Calculated results with some random noise added

monoclinic ZrO2 (space group P21/c), nearest-neighbour configuration of Si occupying one Zr site and the Ga-on-Zr substitution; approximate HSE06 (remark: the host may rearrange around Ga_Zr–Si_Zr(+2); the host may rearrange around Ga_Zr(+1)); pair binding energy (Ga_Zr(+1) + Si_Zr(+1) → Ga_Zr–Si_Zr(+2)): 0.65 eV
polar orthorhombic HfO2, C at an O site next to N in place of one O atom; approximate HSE06; transition level below conduction band (+3/+1): 3.34 eV
α-Al2O3, complex of Zr substituting for Al and Zr in place of one Al atom; approximate HSE06; energy lowering upon pairing, Zr_Al(0) + Zr_Al(0) → Zr_Al–Zr_Al(0): 1.77 eV
wurtzite GaN (space group P63mc), Mn on Ga's site next to a vacancy of Ga; approximate HSE06; +1/0 thermodynamic level (from VBM): 1.51 eV
β-Ga2O3, Be on Ga's site next to Fe on Ga's site; approximate HSE06; thermodynamic 0/-1 level above the valence band: 1.45 eV
4H-SiC, P at a site normally held by Si as a nearest neighbour of P at a site normally held by Si; approximate HSE06; +1/0 charge-state transition energy above the VBM: 3.03 eV